# ML estimates for real and hypothetical materials (not simulated directly)

- RbKPbO3 (space group #63): ML-r2SCAN meta-GGA density-of-states mass md* for holes 8 mₑ
- Si4B11H16 (space group #1): ML-r²SCAN+rVV10 density-of-states mass md* for holes 6 mₑ
- C10S2Br3Cl3 (space group #185): ML-r²SCAN+rVV10 density-of-states mass md* for holes 9 mₑ
- Ba12Ti3HgP14 (space group #4): ML-r²SCAN+rVV10 density-of-states mass md* for holes 3.7 mₑ